Estimates, from a fitted model

# ML-estimated refractive index; ML-estimated atomic volume [Å³]; ML-estimated room-temperature thermal conductivity [W/(m K)]; ML-estimated band gap [electron volts]; ML-estimated incompressibility [gigapascals]
Zn0.9566Ca0.0503Se0.945Sb0.049: 2.5 23.4 3.92 2.39 60
NaFeAg3Cl6: 1.9 22.6 0.486 2.66 32
AlH12O6Br3: 1.6 12.10 1.28 5.62 18
Rb2Li2Mn3Br3F7: 1.6 18.11 1.23 5.68 43
Be0.18Mg0.82O: 1.7 8.95 15.6 7.76 170
SrNdGaO4: 2.0 13.25 2.82 4.80 140
YSmO3: 2.0 14.46 2.53 5.39 150
LiPdCl3: 2.0 21.1 1.74 2.12 21
Pb0.591Cd0.277Sr0.1214Mn0.0106F2: 1.7 15.52 0.76 5.21 64
H8Ru2Se3S2O12 [P213]: 1.9 11.35 1.72 2.16 32
Sc2CaH12Br2O9: 1.7 11.52 1.48 5.33 33
Sr4SiI6O21: 1.9 15.79 0.94 4.24 44
Mg2Cd2OF6: 1.5 12.01 2.14 5.94 100
Li2CuH4O2Cl4: 1.7 13.76 1.45 3.05 24
Ta2FeH24O18: 1.7 8.52 1.55 3.10 33
NH4MnCl3: 1.7 14.91 1.40 4.90 19
CuGa0.98In0.02S2: 2.6 18.84 5.4 2.43 90
Cs3MgBr5: 1.7 38.9 0.443 6.18 13
Y4Au2O9 [Pbcn]: 2.2 13.54 3.20 2.50 140
SmScS3: 2.8 21.4 1.54 1.98 80
K2Cu2Se3O12: 1.7 14.58 2.26 2.73 31
SrTi(CoO3)2 [R-3]: 2.4 10.79 3.42 1.21 140
Ce3Cd10GeAs2P9: 3.8 23.1 1.76 0.80 66
TlTe6O4F27: 1.5 15.97 0.93 4.28 15